Estimates for ideal, clean interfaces

Pm-3m CsCl(110) on R-3m Ca2PI(10-14) / ML-r²SCAN+rVV10 / interfacial work of separation: 0.4 J/m^2
P63/mmc Zn(0001) on Pbcn Mo2C(010) / ML-r²SCAN+rVV10 / interfacial work of separation: 3.1 J/m^2
Co2AlSi2(01-11) (P-3m1)/CeO2(111) (Fm-3m) / ML-r²SCAN+rVV10 (remark: this method failed a lab check: work of separation) / interfacial work of separation: 1.6 J/m^2
SrNbO3(100) (Pnma)/WSi2(001) (I4/mmm) / ML-r²SCAN+rVV10 / interfacial work of separation: 2.6 J/m^2
TaRu(101) (P4/mmm)/WC(11-20) (P-6m2) / ML-r²SCAN+rVV10 / interfacial work of separation: 4.9 J/m^2
Cu2ZnGeS4(001) (I-42m)/BaSe(100) (Fm-3m) / ML-r²SCAN+rVV10 / interfacial work of separation: 0.6 J/m^2
P-6m2 MoP(10-11) on C2/m In2Ge2O7(111) / ML-r²SCAN+rVV10 (remark: this method failed a lab check: work of separation) / interfacial work of separation: 2.1 J/m^2
TiSe2(0001) (P-3m1)/K3OI(100) (Pm-3m) / ML-r²SCAN+rVV10 (remark: this method failed a lab check: work of separation) / interfacial work of separation: 0.6 J/m^2